formula; space group; system; theory; remark; result
Ni3Au gate on a-Al2O3; -; -; ML-r²SCAN; a learned potential made the glass; unrelaxed work of separation 0.9 J/m²
potassium metatitanate; Cmcm; point defect N_O, in the growth that favours it most; ML-r²SCAN with HSE06 band edges; further charges may be stable; formation energy with Fermi level in mid gap 1.6 eV
Rb2SnTeS2; C2/m; -; ML-r²SCAN+rVV10; -; estimated band gap 1.9 eV
MgAgP; F-43m; pair of Ag_Mg and Mg_Ag antisite defects, charge: 0; ML-r²SCAN; -; energy to exchange two nearby atoms 0.6 eV
amorphous W78Co13Si9 oxynitride with 50% N; -; -; ML-r²SCAN+rVV10; a learned potential made the glass; density 7.6 g/cm³
melt-quenched amorphous SbTeSe (atomic ratio Sb:Te:Se = 20:47:33); -; -; ML-r²SCAN with HSE06's shift; "a learned potential made the glass; this method failed a lab check"; estimated Tauc gap 0.7 eV
LiGaGe2O6; C2/c; -; ML-r²SCAN+U and HSE06; -; static permittivity 10
Hf6Mg5Zn9Ga3; P2_1/m; -; ML-r²SCAN; -; shear modulus 57 GPa
Ac3SnO6(0001) surface; R-3; from the bulk band edges; ML-r²SCAN; -; ionization energy 3.6 eV
Rb5Mn4Ni6P10; R-3m; (10-14) surface; ML-r²SCAN+rVV10; -; surface energy 0.7 J/m2
Ho2TiHfB8; P6/mmm; -; ML-r²SCAN; 4f levels left out; estimated band gap 0.0 eV
boron phosphide; F-43m; point defect Te_i; an ML model of the study of a defect (r²SCAN, against HSE06's band edges, with one trapped carrier's self-interaction removed); further charges may be stable; defect's formation energy in mid-gap, under the growth that favours it 8.7 eV
Ba2SrCaAu(102) surface; P4/mmm; -; ML-r²SCAN; -; work function 2.5 eV
RbMg4Mn6O15; Im-3m; -; ML-HSE06; -; estimated band gap 0.0 eV
melt-quenched amorphous AgGeSeS (atomic ratio Ag:Ge:Se:S = 15:41:15:29); -; -; ML-r²SCAN with HSE06's shift; "a learned potential made the glass; this method failed a lab check"; estimated Tauc gap 0.8 eV
TiN(001) on ZrO2(111) (baddeleyite structure); -; -; ML-r²SCAN+rVV10; this method failed a lab check; work of separation 1.1 J/m²
melt-quenched amorphous SiSeS (atomic ratio Si:Se:S = 37:30:33); -; -; ML-r²SCAN with HSE06's shift; "a learned potential made the glass; this method failed a lab check"; estimated Tauc gap 2.8 eV
InAlAs2; P-4m2; point defect Mn_In; an ML model of the study of a defect (r²SCAN+rVV10, against HSE06's band edges); further charges may be stable; defect's formation energy in mid-gap, under the growth that favours it 0.4 eV
melt-quenched amorphous AsS (atomic ratio As:S = 33:67); -; -; ML-r²SCAN+rVV10; a learned potential made the glass; density 2.9 g/cm³
cobalt aluminide; Fd-3m; Al vacancy diffusion, path: the easiest; ML-r²SCAN on a learned potential's paths; -; migration barrier 1.0 eV
junction between InAs0.8125P0.1875 and Zn0.3125Cd0.6875Se, coherently strained to (110)-oriented InP; -; -; ML-HSE06 with spin–orbit coupling; this method failed a lab check; electron barrier from the first layer into the second 0.2 eV
amorphous Y18Sb6Te61Se15; -; -; ML-r²SCAN+D3; a learned potential made the glass; formation energy -0.4 eV/atom
Ba3Co3Pb2F16; P-1; -; ML-r²SCAN+U; -; energy of formation -3.1 eV/atom
C12H13ClN2O4; P2_1; -; ML-r²SCAN; -; electronic permittivity 2.8
ZrIr3 deposited on AlSb (001); -; -; ML-r²SCAN; -; interface energy 0.6 J/m²
boron bismuthide(0001) surface; P-3m1; -; ML-r²SCAN+rVV10; -; work function 3.9 eV
CsTmBeS3; Cmcm; -; ML-r²SCAN+rVV10; -; mean lattice thermal conductivity with one isotope of each element at 300 K by the Boltzmann equation in r2SCAN 2.7 W/(m K)
amorphous Zr78Ba22 oxide; -; -; ML-r²SCAN+rVV10; a learned potential made the glass; density 5.4 g/cm³
HgZnSe2; P-4m2; (112) surface; an ML model of the study of adsorption in HSE06 (starting from r²SCAN+rVV10's structures); -; adsorption energy of CO by HSE06 -0.2 eV
OsRh3Ga4; P4/mmm; -; ML-r²SCAN; -; shear modulus 90 GPa
Ni2B deposited on InGaP2 (110); -; -; ML-r²SCAN; -; interface energy 1.0 J/m²
melt-quenched amorphous Si–Nb–O (26.9 at.% Si, 5.5 at.% Nb and 67.6 at.% O); -; -; ML-r²SCAN; a learned potential made the glass; static dielectric constant 4.9